MgCa3Se4 (space group Pm-3m, #221), (210)-oriented surface
functional: ML-r²SCAN+rVV10
E_surf: 0.7 J m⁻²

Sc2Pt2Sr (space group Pnma, #62), (101)-oriented surface
functional: ML-r²SCAN
E_surf: 0.9 J m⁻²

SrC12 (space group I4/mmm, #139), (101)-oriented surface
functional: ML-r²SCAN
E_surf: 1.5 J m⁻²

W40Mo5Sn5Ga6La4 (space group P4mm, #99), (111)-oriented surface
functional: ML-r²SCAN
E_surf: 2.4 J m⁻²